Surrogate-model predictions

Task: estimate the surrogate HSE06 hybrid DFT result for a fluorine–magnesium defect pair (F_i–Mg_Ga) in beta-gallia [C2/m].
Answer: binding energy (positive if they attract) (Mg_Ga(0) + F_i(0) → Mg_Ga–F_i(0)) 0.95 eV

Task: estimate the ML-HSE06 hybrid DFT result for Cu on Zn's site next to La on Zn's site in wurtzite ZnO [P63mc].
Answer: binding energy (positive if they attract) (Fermi level at the conduction band's bottom) 0.46 eV

Q: What does estimated HSE06 hybrid DFT give for Nb on Cd's site next to interstitial Be in zinc-blende CdTe [F-43m]?
A: The binding energy (positive if they attract) (Nb_Cd(0) + Be_i(+2) → Nb_Cd–Be_i(+2)) is 0.26 eV.

Q: What does ML-HSE06 hybrid DFT give for a phosphorus–lanthanum defect pair (PO–LaHf) in monoclinic hafnium dioxide [P21/c]?
A: The binding energy (positive if they attract) (La_Hf(-1) + P_O(+7) → La_Hf–P_O(+6)) is 1.85 eV.

Q: What does ML-estimated HSE06 hybrid DFT give for a manganese–hafnium defect pair (MnGa–HfGa) in wurtzite gallium(III) nitride [P63mc]?
A: The binding energy (positive if they attract) (between neutral defects) is 2.22 eV.

Task: estimate the ML-estimated HSE06 hybrid DFT result for a vacancy–carbon defect pair (VSn–CO) in cassiterite (stannic oxide).
Answer: binding energy (positive if they attract) (between neutral defects) 7.64 eV

Q: What does ML-estimated HSE06 hybrid DFT give for a nitrogen–tin defect pair (N_i–Sn_Si) in zinc-blende Si0.5Ge0.5 [F-43m] (long-range-ordered alloy)?
A: The binding energy (positive if they attract) (between neutral defects) is 0.12 eV.

Q: What does ML-predicted HSE06 hybrid DFT give for a copper–indium defect pair (Cu_i–In_Al) in alpha-aluminium oxide [R-3c]?
A: The binding energy (positive if they attract) (between neutral defects) is 1.08 eV.

Q: What does ML-HSE06 hybrid DFT give for a lithium–oxygen defect pair (Li_i–O_Ge) in tetragonal germanium oxide?
A: The binding energy (positive if they attract) (O_Ge(+1) + Li_i(+1) → O_Ge–Li_i(+2)) is 0.53 eV.

Q: What does estimated HSE06 hybrid DFT give for a tin–fluorine defect pair (SnC–FC) in cubic diamond (carbon)?
A: The binding energy (positive if they attract) (F_C(0) + Sn_C(0) → F_C–Sn_C(0)) is 4.18 eV.

Task: estimate the surrogate HSE06 hybrid DFT result for a manganese–hydrogen defect pair (Mn_i–H_i) in diamond cubic silicon.
Answer: binding energy (positive if they attract) (H_i(-1) + Mn_i(+1) → H_i–Mn_i(0)) 1.9 eV

Q: What does estimated HSE06 hybrid DFT give for Sb on Si's site next to interstitial K in β-Si3N4 [P63/m]?
A: The binding energy (positive if they attract) (between neutral defects) is 3.68 eV.